ML estimates for possibly hypothetical materials (not simulated directly).

When a N vacancy (V<sub>N</sub>) in Be<sub>2</sub>B<sub>3</sub>N<sub>7</sub> (No. 189) is calculated with ML-hybrid DFT (HSE06) (remark: further charges may be stable), the (+/0) defect level above the top of the valence band is 1.57 eV. When an O vacancy (V<sub>O</sub>) in CuAl<sub>3</sub>O<sub>2</sub>N<sub>2</sub> (No. 164) is calculated with ML-hybrid DFT (HSE06) (remark: further charges may be stable), the (+/0) defect level above the top of the valence band is 0.91 eV. When Se incorporated on the N sublattice (Se<sub>N</sub>) in GaN (No. 216) is calculated with ML-hybrid DFT (HSE06) (remark: further charges may be stable), the (+/0) defect level above the top of the valence band is 3.00 eV. We ran ML-hybrid DFT (HSE06) on interstitial Gd in InGd2N3 (Cmc21) (remark: further charges may be stable) and found that its (+/0) defect level above the top of the valence band is 1.93 eV. When Ta on Zn's site in Zn2TeSe (P3m1) is calculated with ML-r²SCAN+rVV10 with HSE06 band edges (remark: further charges may be stable), the (+/0) defect level above the top of the valence band is 1.08 eV. When a Se-on-Na antisite defect (Se<sub>Na</sub>) in Na<sub>2</sub>HfSe<sub>3</sub> (No. 12) is calculated with ML-hybrid DFT (HSE06) (remark: further charges may be stable), the (+/0) defect level above the top of the valence band is 1.07 eV. We ran ML-hybrid DFT (HSE06) on Fe incorporated on the Ca sublattice (Fe<sub>Ca</sub>) in CaAgSb (No. 186) (remark: further charges may be stable) and found that its (+/0) defect level above the top of the valence band is 0.01 eV. We ran ML-DD-RSH-CAM on the Cu self-interstitial (Cu<sub>i</sub>) in CuBSe<sub>2</sub> (No. 33) (remark: further charges may be stable) and found that its (+/0) defect level above the top of the valence band is 2.17 eV. When a H interstitial defect (H<sub>i</sub>) in Rb<sub>2</sub>PoTe<sub>3</sub>O<sub>12</sub> (No. 166) is calculated with ML-r²SCAN with HSE06 band edges (remark: further charges may be stable), the (+/0) defect level above the top of the valence band is 2.63 eV. We ran ML-r²SCAN with HSE06 band edges on a S-on-Al antisite defect (S<sub>Al</sub>) in Al<sub>2</sub>S<sub>3</sub> (No. 169) (remark: further charges may be stable) and found that its (+/0) defect level above the top of the valence band is 0.83 eV. We ran ML-r²SCAN with HSE06 band edges on a P-on-Na antisite defect (P<sub>Na</sub>) in Na<sub>5</sub>SiP<sub>3</sub> (No. 14) (remark: further charges may be stable) and found that its (+/0) defect level above the top of the valence band is 0.74 eV. We ran ML-r²SCAN with HSE06 band edges on Se on As's site in VRuAs (F-43m) (remark: further charges may be stable) and found that its (+/0) defect level above the top of the valence band is 1.15 eV. We ran ML-DD-RSH-CAM on a P-on-Cs antisite defect (P<sub>Cs</sub>) in Cs<sub>3</sub>TaP<sub>8</sub> (No. 140) (remark: further charges may be stable) and found that its (+/0) defect level above the top of the valence band is 0.77 eV. When a P vacancy (V<sub>P</sub>) in Ba<sub>5</sub>P<sub>2</sub>O<sub>2</sub> (No. 46) is calculated with ML-r²SCAN+rVV10 with HSE06 band edges (remark: further charges may be stable), the (+/0) defect level above the top of the valence band is 1.62 eV. When Al on Zn's site in ZnGeO3 (R-3) is calculated with ML-hybrid DFT (HSE06) (remark: further charges may be stable), the (+/0) defect level above the top of the valence band is 4.50 eV. We ran ML-r²SCAN with HSE06 band edges on interstitial Nb in bismuth niobium telluride (BiNbTe4) (I41/a) (remark: further charges may be stable) and found that its (+/0) defect level above the top of the valence band is 0.47 eV. When a P vacancy (V<sub>P</sub>) in Na<sub>2</sub>Mg<sub>3</sub>SiP<sub>4</sub> (No. 20) is calculated with ML-hybrid DFT (HSE06) (remark: further charges may be stable), the (+/0) defect level above the top of the valence band is 1.49 eV. When the P self-interstitial (P<sub>i</sub>) in Ga<sub>3</sub>InP<sub>4</sub> (No. 215) is calculated with ML-r²SCAN with HSE06 band edges (remark: further charges may be stable), the (+/0) defect level above the top of the valence band is 0.97 eV. We ran ML-r²SCAN with HSE06 band edges on Si on Ga's site in InGa7As8 (F-43m) (remark: further charges may be stable) and found that its (+/0) defect level above the top of the valence band is 1.05 eV. When Co incorporated on the Hf sublattice (Co<sub>Hf</sub>) in HfZr<sub>3</sub>O<sub>8</sub> (No. 1) is calculated with ML-r²SCAN with HSE06 band edges (remark: further charges may be stable), the (+/0) defect level above the top of the valence band is 1.00 eV. We ran ML-hybrid DFT (HSE06) on Ru incorporated on the Zn sublattice (Ru<sub>Zn</sub>) in Zn<sub>5</sub>Te<sub>4</sub>Se (No. 5) (remark: further charges may be stable) and found that its (+/0) defect level above the top of the valence band is 0.37 eV. We ran ML-r²SCAN+rVV10 with HSE06 band edges on F incorporated on the Se sublattice (F<sub>Se</sub>) in Na<sub>2</sub>ZrSb<sub>2</sub>Se<sub>6</sub> (No. 12) (remark: further charges may be stable) and found that its (+/0) defect level above the top of the valence band is 1.11 eV. We ran ML-DD-RSH-CAM on Br incorporated on the O sublattice (Br<sub>O</sub>) in CaTiTeO<sub>6</sub> (No. 149) (remark: further charges may be stable) and found that its (+/0) defect level above the top of the valence band is 4.77 eV. When a H interstitial defect (H<sub>i</sub>) in Na<sub>4</sub>Zr<sub>5</sub>O<sub>12</sub> (No. 164) is calculated with ML-hybrid DFT (HSE06) (remark: further charges may be stable), the (+/0) defect level above the top of the valence band is 3.67 eV.